Machine-learning estimates for possibly hypothetical materials (not first-principles results):

With ML-r²SCAN, we obtain for Ca6BiGa5 (No. 71) an imaginary part of the interband dielectric function at 2 eV of 10.7.

With ML-r²SCAN, we obtain for Sc3Au2In4 (C2/m) an imaginary part of the interband dielectric function at 2 eV of 19.4.

Calculations on NaCuIn6 (No. 123) with ML-r²SCAN yield an imaginary part of the interband dielectric function at 2 eV of 25.0.

With ML-r²SCAN, we obtain for Mg8Cu3Rh2Au3 (No. 188) an imaginary part of the interband dielectric function at 2 eV of 13.4.

Calculations on SrScPt2Ga2 (No. 164) with ML-r²SCAN yield an imaginary part of the interband dielectric function at 2 eV of 11.9.

Calculations on Zr6RhIn2 (No. 189) with ML-r²SCAN yield an imaginary part of the interband dielectric function at 2 eV of 19.6.

Calculations on Zr3BPt2ZnIn2 (No. 38) with ML-r²SCAN yield an imaginary part of the interband dielectric function at 2 eV of 25.7.

Calculations on Zr7Ti7Nb7NiPd3Pt7 (No. 99) with ML-r²SCAN yield an imaginary part of the interband dielectric function at 2 eV of 28.0.

Calculations on Sc6RhZn5 (No. 71) with ML-r²SCAN yield an imaginary part of the interband dielectric function at 2 eV of 14.4.

Calculations on Zr8AsPdC5 (P-6m2) with ML-r²SCAN yield an imaginary part of the interband dielectric function at 2 eV of 14.0.

Calculations on CaPd2In2 (No. 11) with ML-r²SCAN yield an imaginary part of the interband dielectric function at 2 eV of 11.4.

Calculations on Sc3V3WN5 (R3m) with ML-r²SCAN yield an imaginary part of the interband dielectric function at 2 eV of 18.5.

With ML-r²SCAN, we obtain for Mn2TiBi (No. 225) an imaginary part of the interband dielectric function at 2 eV of 22.9.

With ML-r²SCAN, we obtain for CaIrPtAg (No. 38) an imaginary part of the interband dielectric function at 2 eV of 19.5.

Calculations on TaTiRh (No. 99) with ML-r²SCAN yield an imaginary part of the interband dielectric function at 2 eV of 27.3.

With ML-r²SCAN, we obtain for MgZnSn5 (P4/mmm) an imaginary part of the interband dielectric function at 2 eV of 21.5.

Calculations on Hf4ScS3 (No. 35) with ML-r²SCAN yield an imaginary part of the interband dielectric function at 2 eV of 18.6.

Calculations on NbOsSn (No. 216) with ML-r²SCAN yield an imaginary part of the interband dielectric function at 2 eV of 16.1.

Calculations on Ni18AgGe3Mo2 (No. 166) with ML-r²SCAN yield an imaginary part of the interband dielectric function at 2 eV of 28.2.

Calculations on La4GeSbO2 (P2/m) with ML-r²SCAN+rVV10 yield an imaginary part of the interband dielectric function at 2 eV of 7.8.

Calculations on Hf3Ti2Rh3 (No. 193) with ML-r²SCAN yield an imaginary part of the interband dielectric function at 2 eV of 25.0.

Calculations on HfNb10Sb2As4P3 (P2221) with ML-r²SCAN yield an imaginary part of the interband dielectric function at 2 eV of 21.9.

Calculations on Y2IrSi (No. 225) with ML-r²SCAN yield an imaginary part of the interband dielectric function at 2 eV of 12.0.

Calculations on PtHf2S5 (No. 164) with ML-r²SCAN+rVV10 yield an imaginary part of the interband dielectric function at 2 eV of 4.96.

Calculations on LuGa15Fe2Cu6Se15 (No. 47) with ML-r²SCAN yield an imaginary part of the interband dielectric function at 2 eV of 9.5.

Calculations on Sc5Co2Cu4Ni5 (No. 215) with ML-r²SCAN yield an imaginary part of the interband dielectric function at 2 eV of 19.9.

With ML-r²SCAN, we obtain for Lu2UCrB10 (No. 176) an imaginary part of the interband dielectric function at 2 eV of 17.4.

With ML-r²SCAN, we obtain for Hf2Pd3Rh2 (No. 164) an imaginary part of the interband dielectric function at 2 eV of 20.8.

Calculations on Y3IrZn2 (No. 216) with ML-r²SCAN yield an imaginary part of the interband dielectric function at 2 eV of 12.0.

Calculations on Hf2AuO (No. 63) with ML-r²SCAN yield an imaginary part of the interband dielectric function at 2 eV of 20.0.

With ML-r²SCAN, we obtain for Ni3Al (No. 99) an imaginary part of the interband dielectric function at 2 eV of 20.5.

Calculations on TiBr (P-62m) with ML-r²SCAN yield an imaginary part of the interband dielectric function at 2 eV of 10.6.